Estimates, from a fitted model

For each compound: ML-estimated smallest direct gap [eV]; ML-estimated bulk modulus [GPa]; ML-estimated heat conductivity [W/(m K)]; ML-estimated energy gap [eV]
Cu4Si3P2O15 is 3.13 79 3.78 3.44
Sn$_{0.74}$Ge$_{0.26}$S is 1.36 36 0.92 1.28
YFeSb2ClO6 is 2.56 73 2.20 2.11
RbNi$_{2}$Br$_{5}$ is 2.57 17 1.05 2.44
Sr$_{3}$In$_{3}$P$_{5}$ is 1.42 54 2.42 1.18
Ba$_{0.51}$Cd$_{0.49}$O (Fm$\bar{3}$m, #225) is 2.71 90 2.37 2.81
Ba$_{0.55}$Sr$_{0.45}$TiO$_{3}$ is 3.72 140 4.08 3.38
CoCrO$_{2}$ is 2.49 180 10.1 2.36
ZnCr$_{2}$CdHgSe$_{6}$ is 1.26 58 0.86 1.03
AgH$_{3}$Br$_{4}$ is 4.36 13 0.73 4.23
NaSb2CuS4 is 1.60 31 0.86 1.47
BaKAsS4 is 3.03 21 1.14 2.93
CdH2 (Fm-3m) is 3.96 33 3.79 3.24
IrSi$_{3}$P$_{1.8}$Ge$_{1.2}$ is 1.57 130 8.2 1.34
Cu$_{0.78}$Sr$_{0.22}$Ti$_{0.995}$Mn$_{0.005}$O$_{3}$ (P4mm, #99) is 2.25 200 3.54 1.68
(CH3NH3)3Bi2Br9 is 3.11 13 0.81 2.18